Estimates, from a fitted model

# ML-estimated total thermal conductivity [W/(cm K)]; ML-estimated Debye temperature [K]; ML-estimated shear modulus [GPa]; ML-estimated point of fusion [K]
KEuFeS3 = 0.016 224 16 1200
TaAg3S4 = 0.010 157 10 1100
TeNiSn = 0.19 243 39 1100
LaN3Si = 0.061 484 74 1800
Sm2Mg3Sb4S12 = 0.008 259 23 1200
Na2HfS3 = 0.019 287 28 1500
Al0.3In0.7N = 0.22 478 75 1900
Ru0.24Nb0.76O2 = 0.031 542 90 1700
SrGa2SiSe6 (P1) = 0.0069 225 20 1200
Cs2Ga1.5In0.5Tm2Se7 = 0.0062 169 15 1300
LaAsO = 0.026 308 41 1800
YTlS2 = 0.015 228 27 1600
In0.84Sn0.16Te = 0.0053 164 15 850
Cs16Zn4As2Pd2O21 = 0.0074 186 14 1100
SrTa4Se11 = 0.011 174 19 1500
BaIn2GeSe6 = 0.0054 191 17 1200
RbEuPS3 = 0.011 204 14 1100
LaTaAs2Te = 0.017 229 38 1800
LiY0.4Lu0.6F4 = 0.041 380 36 1100
Zn0.86Be0.14Se = 0.047 284 31 1600
In4.97La0.03O6 (P-31c) = 0.051 343 44 1600
Sc2Ge2O7 (C2/m) = 0.078 553 63 1900
RbCe3ZrTaO11 = 0.025 411 68 2100
KLaTi2Se6 = 0.0061 202 19 1300